Estimated by a model fitted to DFT

Crystal; Method; Remark; W_sep [J m⁻²]
tetragonal Ta₃B₂(100)/zircon GdVO₄(110) interface; surrogate r2SCAN+rVV10; this method failed a lab check: work of separation; 2.18
tetragonal LiOH(001)/tetragonal PrOCl(001) interface; surrogate r2SCAN+rVV10; -; 0.2
tetragonal TiAl(101)/MgCu2-type YNi₂(111) interface; surrogate r2SCAN+rVV10; -; 3.16
Pm-3m TbZn(110) on Fm-3m TaN(100); surrogate r2SCAN+rVV10; -; 2.42
cubic Nb₃Ge(100)/orthorhombic Ni₂Si(001) interface; surrogate r2SCAN+rVV10; -; 4.42
cubic LaTe(100)/orthorhombic Te₂SO₇(010) interface; surrogate r2SCAN+rVV10; this method failed a lab check: work of separation; 0.65
R-3m NaInS2(10-14) on R-3m NaInSe2(01-12); surrogate r2SCAN+rVV10; -; 0.31
monoclinic Cu₆Sn₅(110)/cubic FeRh(100) interface; surrogate r2SCAN+rVV10; -; 3.22
monoclinic Pd₇Se₂(001)/hexagonal NbAu₂(101̄1) interface; surrogate r2SCAN+rVV10; -; 2.78
rhombohedral CuAlO₂(011̄2)/rhombohedral KLuS₂(0001) interface; surrogate r2SCAN+rVV10; -; 0.38
cubic Li₂AgSb(110)/tetragonal CdZnTe₂(100) [zincblende (110)] interface; surrogate r2SCAN+rVV10; -; 0.96
hexagonal TaB₂(0001)/tetragonal CuGaS₂(101) interface; surrogate r2SCAN+rVV10; this method failed a lab check: work of separation; 2.65
cubic HfC(100)/trigonal GeO₂(011̄1) interface; surrogate r2SCAN+rVV10; this method failed a lab check: work of separation; 1.87
β-DyH₂(111)/hexagonal Ru(0001) interface; surrogate r2SCAN+rVV10; -; 3.06
CoAl(110) on MoN(0001) (δ-MoN structure); surrogate r2SCAN+rVV10; this method has passed no lab check, and failed one on pairs that react; 3.46
I-42m Cu2CdGeTe4(001) on I4/mmm Ca4As2O(001); surrogate r2SCAN+rVV10; -; 0.8
orthorhombic RuB₂(100)/tetragonal CuBSe₂(103) interface; surrogate r2SCAN+rVV10; this method failed a lab check: work of separation; 1.53
P63/mmc Ta2AlC(0001) on P63/mmc WB2(0001); surrogate r2SCAN+rVV10; -; 6.86
tetragonal Bi₂O₂Se(103)/orthorhombic LaYO₃(100) interface; surrogate r2SCAN+rVV10; -; 1.16
Fm-3m Ir(111) on P-3m1 BaMg2Sb2(10-11); surrogate r2SCAN+rVV10; this method failed a lab check: work of separation; 1.95
Cmcm ScGe(111) on I4/mcm Mo2B(101); surrogate r2SCAN+rVV10; -; 3.45
trigonal PtS₂(0001)/rhombohedral KTbS₂(101̄1) interface; surrogate r2SCAN+rVV10; -; 0.24
orthorhombic CuSbS₂(001)/orthorhombic ScAlN₂(100) [wurtzite (11-20)] interface; surrogate r2SCAN+rVV10; -; 1.02
face-centered cubic Au(110)/cubic Th₃P₄(110) interface; surrogate r2SCAN+rVV10; this method failed a lab check: work of separation; 2.07